Approximate values from a learned model for possibly hypothetical materials (not calculations)

ML-r2SCAN with HSE06 band edges predicts that a V_Li center in LiSe3Ta (space group Pnma) (remark: further charges may be stable) has a transition level ε(0/1-) measured from the VBM of 0.07 eV.